Estimates, from a fitted model

Columns: ML-estimated band gap [eV]; ML-estimated highest optical phonon frequency [cm^-1]; ML-estimated compression modulus [GPa]; ML-estimated shear modulus G [GPa]
Na12Mg9As10: 1.2 293 36.4 22.4
In₀.₅₁Ga₀.₄₉Ni₀.₇₈Se₂: 1.1 272 45.6 20.0
CaDy₂FeO₅: 2.0 704 139 64
Zn₀.₅In₀.₄₅Al₁.₈Ag₀.₂₅Te₄: 1.4 363 32.2 16.9
Cs₂Br₆Se: 2.2 220 14.1 7.1
K₂LiHgS₄: 2.2 468 23.7 11.3
AgGa₀.₉₇In₀.₀₃Se₂: 1.7 254 52 17.3
Sr0.9Ba0.1Ce2HgS5: 2.1 333 61 29.4
Cu1.22Ag0.75Zn0.98Ge0.09Si0.93Se4: 2.1 425 66 24.5
Mn₄Br₆O: 4.5 395 23.3 10.9
Fe₀.₇₅Co₀.₂₅As₃: 0.24 343 117 91
tellurium dibromide: 1.9 221 13.2 7.5
LiGe₀.₈₅Sn₀.₁₅Se₂: 1.7 364 34.5 17.7
Al₀.₁Ga₀.₉P: 2.3 421 86 53
La₅As₂Se₉Br₃: 1.9 239 43.0 21.4
NaAl₀.₉₉Ga₀.₀₁Si₂O₆: 8.2 1111 137 86
Ge₀.₅TePb₀.₅: 0.49 159 31.2 13.4
Tl₂ReCl₆: 2.1 346 21.7 9.2
Mg₂SiS₄: 4.3 558 60 32.6
zinc nitride fluoride: 3.3 638 104 40.7
MnTeIrO₆: 1.4 745 145 58
Ba₂Sb₂S₆: 2.2 363 27.7 16.4
Cu2SnCl4: 2.6 266 25.4 10.9
Ba2SiTe2S2: 2.4 523 31.9 15.3
Cs2LiCe0.23In0.77Br6: 3.2 236 15.5 7.6
CsYCdTe₃: 1.8 179 19.7 11.8
La₄Ge₃Te₆O₆: 1.2 628 45.1 21.7
Ca₇Tl₄P₆O₂₄: 4.8 1070 66 34.0
LiNiN: 0.9 833 78 42.7
TiFO: 1.5 637 125 58
Ag₁.₈₈Na₀.₁₂MoI₄O₁₄: 3.0 914 36.0 16.4
I-4 Cu2.09Zn1.06Si0.038Ge0.912Se4: 1.4 313 67 29.0